- SrMg14FeS16 in Pmmm, at 300 K: ML-r2SCAN+U isotopically pure lattice thermal conductivity 3.3 W/(m K)
- Sr3Al2As4 in C2/c, at 300 K: ML-r2SCAN+rVV10 isotopically pure lattice thermal conductivity 2.10 W/(m K)
- Mg5TeSe4 in I-4m2, at 300 K: ML-r2SCAN+rVV10 isotopically pure lattice thermal conductivity 12.3 W/(m K)
- Ca2PbC4Se2O12 in I41/amd, at 300 K: ML-r2SCAN meta-GGA isotopically pure lattice thermal conductivity 1.14 W/(m K)